These calculated values have been blurred a little, so none is exact.

With the approximate r²SCAN+rVV10 with HSE06 band edges functional, the ΔEc (SnS relative to PtTe2) for a vertical SnS/PtTe2 heterostructure of monolayers works out to about 0.9 eV.
For a B2 YAg(111) contact to trigonal CaMg2Sb2(10-11) (remark: this method failed a lab check: a barrier's change between two metals on one substrate), we find the approximate r²SCAN+rVV10 with HSE06 band edges n-type Schottky barrier to be about 0.38 eV.
The approximate r2SCAN functional places the pairing energy for O_As[+] + Sn_Ga[+] ⇌ (O_As-Sn_Ga)[2+] (isolated defects minus complex) for the O_As-Sn_Ga associate in zinc-blende GaAs at 0.06 eV.
Our approximate HSE06 estimate of the metastable charge-state transition level (+/0) under the CBM for the N_i-N_i associate in 4H-SiC (P63mc, #186) is 1.76 eV.
Based on approximate r2SCAN, the unrelaxed Wad for the HfO2/crystalline HfTi interface, interfacial oxygen 7 nm⁻² (remark: a learned potential made the glass) is estimated at about 4.1 J/m^2.
The approximate r²SCAN+rVV10 with HSE06 band edges prediction for the ΔEc (BeO relative to AlN) of P63mc BeO(10-10) on P63mc AlN(10-10) is about 2.46 eV.
Estimated charge-state transition level (0/-) under the CBM for Au on Si's site in diamond cubic Si (Fd-3m) (approximate HSE06): 0.31 eV.
The predicted n-type Schottky barrier for Fd-3m ZrW2(110) on Cmce BaB2Se6(001) (remark: this method failed a lab check: a barrier's change between two metals on one substrate), using approximate r²SCAN+rVV10 with HSE06 band edges, is about 0.2 eV.
Based on approximate r²SCAN with HSE06 band edges, the n-type Schottky barrier for a V2H/GaAs(110) Schottky junction (remark: this method failed its lab check) is estimated at about 0.10 eV.
Within approximate HSE06, the pairing energy for p-type limit, EF = Ev (isolated defects minus complex) for S on As's site next to S on As's site in zinc-blende GaAs (F-43m) comes to 0.12 eV.
The impurity segregation energy from the bulk obtained with approximate r²SCAN (VASP, relaxed, cells: 2, spin orbit: False) for substitutional As on Si site 1 of plane 4, with 4 Si nearest neighbors, in sample 3 of an amorphous Pt0.50Si0.50 contact to Si is -0.7 eV.
The ΔEm ([0 0 1] direction) obtained with approximate HSE06 for Cl_i diffusion in orthorhombic Si2N2O (Cmc21, #36, q = -1) is 0.71 eV.
Approximate r2SCAN predicts the ΔEm ([0 0 1] direction) for interstitial vanadium diffusion in zircon-type ZrSiO4 (I41/amd, #141, q = +2, unpaired electrons: 3) to be 1.0 eV.
